Values estimated by a neural network for possibly hypothetical materials (not calculations):

ML-r2SCAN+rVV10 predicts that Pm-3m Pd3Sn(111) on P6/mmm SrAg5(0001) (remark: this method failed a lab check) has a work of separation per unit area of 2.42 J m⁻². ML-r2SCAN+rVV10 gives tetragonal Sn(100) on top of B2 NdZn(111) (remark: this method failed a lab check) a work of separation per unit area of 2.15 J m⁻². ML-r2SCAN+rVV10 predicts that cubic YP(100) on top of rhombohedral MgCN2(01-12) (remark: this method failed a lab check) has a work of separation per unit area of 0.57 J m⁻². ML-r2SCAN+rVV10 predicts that tetragonal FeNi(001) on top of hexagonal WS2(0001) (remark: this method failed a lab check) has a work of separation per unit area of 1.39 J m⁻². ML-r2SCAN+rVV10 predicts that cubic LaN(100) on top of orthorhombic Ti6Ge5(011) (remark: this method failed a lab check) has a work of separation per unit area of 1.95 J m⁻². ML-r2SCAN+rVV10 predicts that Pnma GeSe(100) on Cmcm V2B3(111) (remark: this method failed a lab check) has a work of separation per unit area of 1.46 J m⁻². ML-r2SCAN+rVV10 gives rhombohedral PdCoO2(01-15) on top of body-centered cubic W(110), fit 2 (remark: this method failed a lab check) a work of separation per unit area of 3.99 J m⁻². ML-r2SCAN+rVV10 gives InSe(0001) [P6_3/mmc] on top of tetragonal CuInSe2(103) (remark: this method failed a lab check) a work of separation per unit area of 0.20 J m⁻². ML-r2SCAN+rVV10 gives trigonal BaMg2As2(10-11) on top of Cu2PbS2(0001) [P-3m1], fit 2 (remark: this method failed a lab check) a work of separation per unit area of 0.93 J m⁻². ML-r2SCAN+rVV10 gives P4/nmm LaOCl(001) on Pm-3m RuAl(110) (remark: this method failed a lab check) a work of separation per unit area of 0.70 J m⁻². ML-r2SCAN+rVV10 gives Pm-3m TbHg(100) on Pmn21 Ag3PSe4(010) (remark: this method failed a lab check) a work of separation per unit area of 3.31 J m⁻². ML-r2SCAN+rVV10 gives tetragonal Nd2O2Te(101) on top of tetragonal SrMoO4(001) (remark: this method failed a lab check) a work of separation per unit area of 0.74 J m⁻². ML-r2SCAN+rVV10 predicts that hexagonal Zr(0001) on top of tetragonal CoPt(001), fit 2 (remark: this method failed a lab check) has a work of separation per unit area of 5.44 J m⁻². ML-r2SCAN+rVV10 predicts that P6/mmm YCo5(0001) on P-3m1 HfTe2(0001) (remark: this method failed a lab check) has a work of separation per unit area of 1.46 J m⁻². ML-r2SCAN+rVV10 predicts that cubic C(100) on top of cubic ZnSe(100) (remark: this method failed a lab check) has a work of separation per unit area of 2.13 J m⁻². ML-r2SCAN+rVV10 gives L12 NbRh3(100) on top of hexagonal close-packed Lu(0001) (remark: this method failed a lab check) a work of separation per unit area of 4.85 J m⁻².